Surrogate-model predictions

ML-estimated r2SCAN+rVV10 predicts that I4/mcm Ta2Si(112) on P63/mmc C(0001) has a work of interfacial separation of 1.4 J m⁻².
ML-estimated r2SCAN+rVV10 predicts that FePt(100) with a ZrSi2(010) overlayer has a work of interfacial separation of 4.4 J m⁻².
ML-estimated r2SCAN+rVV10 predicts that hexagonal YSi2(11-20) with a β-Co(110) overlayer has a work of interfacial separation of 3.5 J m⁻².
ML-estimated r2SCAN+rVV10 gives P6/mmm VB2(10-12) on P4/nmm NdSF(001) (remark: this method failed a lab check: work of separation) a work of interfacial separation of 1.8 J m⁻².
ML-estimated r2SCAN+rVV10 gives KAuO2(011) with a Ho2O2Se(01-11) overlayer a work of interfacial separation of 0.7 J m⁻².
ML-estimated r2SCAN+rVV10 gives BaTiF6(10-10) with a MgTe2(100) overlayer a work of interfacial separation of 0.4 J m⁻².
ML-estimated r2SCAN+rVV10 gives the Ba(110)/SrO-terminated SrTiO3(001) (cubic perovskite structure) interface (remark: this method failed a lab check: a work of adhesion's change between two substrates) a work of separation (WoS) of 0.6 J m⁻².
ML-estimated r2SCAN+rVV10 predicts that NdSF(001) with a TbHg(110) overlayer (remark: this method failed a lab check: work of separation) has a work of interfacial separation of 1.7 J m⁻².
ML-estimated r2SCAN+rVV10 predicts that Pm-3m LaSn3(100) on Pnma Ni2Si(001) has a work of interfacial separation of 2.5 J m⁻².
ML-estimated r2SCAN+rVV10 predicts that P6/mmm BaAg5(10-10) on Cmcm Pd3S(111) has a work of interfacial separation of 2.5 J m⁻².
ML-estimated r2SCAN+rVV10 gives V(100) with a HfRu(100) overlayer a work of interfacial separation of 5.4 J m⁻².
ML-estimated r2SCAN+rVV10 gives V2B3(111) with a NbIr3(111) overlayer a work of interfacial separation of 4.4 J m⁻².
ML-estimated r2SCAN+rVV10 predicts that LaNbO4(010) with a PdSi(011) overlayer (remark: this method failed a lab check: work of separation) has a work of interfacial separation of 1 J m⁻².
ML-estimated r2SCAN+rVV10 predicts that I4/m Hf5Te4(110) on Fm-3m Co2MnSi(110) has a work of interfacial separation of 2 J m⁻².
ML-estimated r2SCAN+rVV10 predicts that I4/mcm Ta5Si3(101) on P6/mmm BaAg5(11-21) has a work of interfacial separation of 2.6 J m⁻².
ML-estimated r2SCAN+rVV10 predicts that GeS(100) with a zinc-blende BN(110) overlayer has a work of interfacial separation of 0.4 J m⁻².